Rough figures, taken from calculations and perturbed at random

Compound, Space group, System, Functional, Remark, Result
baddeleyite-type HfO2, -, nearest-neighbour pair of Si on the Hf sublattice and interstitial H, approximate HSE06, -, association energy for Si_Hf(0) + H_i(-1) → Si_Hf–H_i(-1) 1.93 eV
wurtzite BeO, P63mc, F_O-V_Be complex, approximate HSE06, -, defect-pair binding energy for F_O(+1) + v_Be(-1) → F_O–v_Be(0) 1.73 eV
diamond cubic Si, Fd-3m, one Sb atom in place of a host Si atom immediately neighbouring S substituting for Si, approximate HSE06, -, stabilization energy of the pair in S_Si(0) + Sb_Si(+1) + e⁻ → S_Si–Sb_Si(0) 0.89 eV
zinc-blende GaAs, F-43m, nearest-neighbor pair of Sn substituting for Ga and an As_Ga substitution, approximate HSE06, -, "complex binding energy, As_Ga(+2) + Sn_Ga(+1) → As_Ga–Sn_Ga(+3) -0.5 eV"
wurtzite AlN, -, Be_Al-V_Al complex, approximate HSE06, Be_Al–v_Al can rearrange into a lower defect; v_Al can rearrange into a lower defect, binding energy of the -2 complex 0.16 eV
β-Si3N4, -, P_Si-P_Si pair, approximate HSE06, P_Si–P_Si(-6) may not be converged; some electrons of P_Si–P_Si(-6) may be the host's own; some electrons of P_Si(-3) may be the host's own, association energy for P_Si(-3) + P_Si(-3) → P_Si–P_Si(-6) -1.64 eV
zinc-blende SiGe, -, "V_Si-F_i complex, an ordered alloy", approximate HSE06, v_Si–F_i(0) can rearrange into a lower defect; F_i(+1) can rearrange into a lower defect; F_i can rearrange into a lower defect, binding energy of the complex formed via v_Si(-1) + F_i(+1) → v_Si–F_i(0) 1.91 eV
monoclinic ZrO2, -, Mg_Zr-Sc_Zr complex, approximate HSE06, -, binding energy of the -3 complex 0.21 eV
"Hf0.5Zr0.5O2 in hafnia's polar orthorhombic form, with Hf and Zr in alternate (001) planes", -, Al_Zr-La_Zr pair, approximate HSE06, -, Fermi-level-dependent binding energy at mid-gap 0.2 eV
wurtzite GaN, P63mc, As at a site normally held by N adjacent to a single Ca atom replacing Ga, approximate HSE06, As_N–Ca_Ga can rearrange into a lower defect, binding energy of the 0 complex 0.35 eV
4H-SiC, -, single P atom replacing C paired with substitutional Mg on the Si site at nearest-neighbour distance, approximate HSE06, -, binding energy with the Fermi level at mid-gap 1.07 eV
alpha-quartz SiO2, P3221, Ga replacing a Si atom next to a Ga_Si substitution, approximate HSE06, -, binding energy (positive if they attract) (Ga_Si(-1) + Ga_Si(0) → Ga_Si–Ga_Si(-1)) 0.82 eV